Surrogate-model predictions

crystal  theory  remark  work of separation [J m-2]
PtCoO<sub>2</sub> (01-12) grown on SrN<sub>6</sub> (001)  estimated r2SCAN+rVV10  this method failed a lab check: work of separation  0.76
ZrSi<sub>2</sub> (010) grown on TiAl (110)  estimated r2SCAN+rVV10  -  3.68
ZrC (100) grown on Cu<sub>6</sub>Sn<sub>5</sub> (001)  estimated r2SCAN+rVV10  -  2
CoSi<sub>2</sub> (110) grown on Ni<sub>2</sub>Ge (001)  estimated r2SCAN+rVV10  -  4.2